Surrogate-model predictions

P4/mmm PdHg(110) on Pnma Cr3C2(001) / surrogate r2SCAN+rVV10 / interfacial work of separation 2.74 J m⁻²
P63/mmc Tm(0001) on Fm-3m TiC(100) / surrogate r2SCAN+rVV10 / interfacial work of separation 3.05 J m⁻²
LaTe(100) grown on MoP2(010) / surrogate r2SCAN+rVV10 / interfacial work of separation 1.84 J m⁻²
Hf2Si(001) grown on ThGe(100) / surrogate r2SCAN+rVV10 / interfacial work of separation 3.08 J m⁻²
LiZnN(110) grown on LaScO3(001) / surrogate r2SCAN+rVV10 / interfacial work of separation 2.19 J m⁻²
RhSi(111) grown on Ge(111) / surrogate r2SCAN+rVV10 (remark: this method failed a lab check: work of separation) / interfacial work of separation 2.77 J m⁻²
As(0001) grown on HfSi2(010) / surrogate r2SCAN+rVV10 / interfacial work of separation 1.8 J m⁻²
Pnma ZrPtGe(100) on F-43m InSb(110) / surrogate r2SCAN+rVV10 (remark: this method failed a lab check: work of separation) / interfacial work of separation 2.13 J m⁻²
Pm-3m HfRu(100) on Pm-3m ZrRh3(100) / surrogate r2SCAN+rVV10 / interfacial work of separation 5.73 J m⁻²
body-centered cubic W(110) grown on PtAl(110) / surrogate r2SCAN+rVV10 / interfacial work of separation 4.01 J m⁻²
P63/mmc NiAs(10-11) on Pmmn CuTe(001) / surrogate r2SCAN+rVV10 / interfacial work of separation 0.92 J m⁻²
P4/nmm LaOF(101) on Cmc21 Cs2Se3(110) / surrogate r2SCAN+rVV10 / interfacial work of separation 0.39 J m⁻²
Ag(100) grown on Sc5Si3(0001) / surrogate r2SCAN+rVV10 / interfacial work of separation 2.3 J m⁻²
Fm-3m ZrB12(110) on Fm-3m Co(110) / surrogate r2SCAN+rVV10 / interfacial work of separation 5.15 J m⁻²
SrSn(010) grown on hexagonal La(0001) / surrogate r2SCAN+rVV10 / interfacial work of separation 0.97 J m⁻²
Ba2OTe(001) grown on hexagonal MoS2(0001) / surrogate r2SCAN+rVV10 / interfacial work of separation 0.36 J m⁻²